Neural-network predictions for known or invented materials (not first-principles results):

When the Pb(111)/LaAlO3(10−14) interface is calculated with ML-r2SCAN+rVV10 (remark: this method failed a lab check), the work of separation (WoS) is 0.52 J m-2. When the Ru(0001)/ZrC(001) interface is calculated with ML-r2SCAN+rVV10 (remark: this method failed a lab check), the work of separation (WoS) is 3.45 J m-2. When the CoAl(110)/K-terminated KMgF3(001) interface is calculated with ML-r2SCAN+rVV10 (remark: this method failed a lab check), the work of separation (WoS) is 0.27 J m-2. We ran ML-r2SCAN+rVV10 on the Ta(110)/rutile-structured GeO2(110) interface (remark: this method failed a lab check) and found that its work of separation (WoS) is 2.83 J m-2.